Learned estimates of DFT results for possibly hypothetical materials (not first-principles results):

[ML-r2SCAN meta-GGA] BeAlAs2 in R32, #155, V_Be^{×} center, Be-rich: formation energy = 1.43 eV
[ML-r2SCAN+rVV10] CsKSiSe2S in C2/m, neutral S vacancy, S-rich: formation energy = 2.89 eV
[ML-r2SCAN meta-GGA] Y2SnTe2Pt2Se4 in R3, #146, V_Te^{×} center, Te-rich: formation energy = 1.79 eV
[ML-r2SCAN+U] columbite CoNb2O6, V_Co^{×} center, Co-rich: formation energy = 4.83 eV
[ML-r2SCAN meta-GGA] Ag8BiGa7Se8S8 in P1, #1, V_Ga^{×} center, Ga-rich: formation energy = 3.38 eV
[ML-r2SCAN meta-GGA] MgGa2C2 in Cmce, neutral C vacancy, C-rich: formation energy = 1.39 eV
[ML-r2SCAN meta-GGA] Bi2O2(SeO4) in C2/c, #15, V_O^{×} center, O-rich: formation energy = 1.27 eV
[ML-r2SCAN meta-GGA] TiO2 in P4_2/mnm, #136, V_Ti^{×} center, Ti-rich: formation energy = 13.97 eV
[ML-HSE06 hybrid DFT] ordered BeSe0.2Te0.8 in I-4m2, #119, V_Se^{×} center, Se-rich: formation energy = 4.98 eV
[ML-r2SCAN meta-GGA] LiInGaAsS in R-3m, #166, V_S^{×} center, S-rich: formation energy = 3.91 eV
[ML-r2SCAN meta-GGA] NbPdAl in Cmcm, #63, V_Nb^{×} center, Nb-rich: formation energy = 2.53 eV
[ML-r2SCAN meta-GGA] Bi8InIr7O32 in P1, #1, V_O^{×} center, O-rich: formation energy = 0.51 eV
[ML-r2SCAN meta-GGA] KCrV2O7 in P2/c, #13, v_O^{×} center, O-rich: formation energy = 3.57 eV
[ML-r2SCAN meta-GGA] BiPt3O8 in P6_3mc, #186, V_O^{×} center, O-rich: formation energy = 1.13 eV
[ML-HSE06+D3] TlSb4In6AlO18 in Pm, #6, V_O^{×} center, O-rich: formation energy = 3.01 eV
[ML-r2SCAN meta-GGA] Pd7MgSi2 in I4/mmm, #139, V_Pd^{×} center, Pd-rich: formation energy = 1.39 eV